At the ML-r2SCAN+U+rVV10 and HSE06 level, Na2MnCl5 in Cmcm, no. 63 shows an electronic permittivity of 2.86.
At the ML-r2SCAN level, ScAl2CON in R-3m shows an electronic permittivity of 6.71.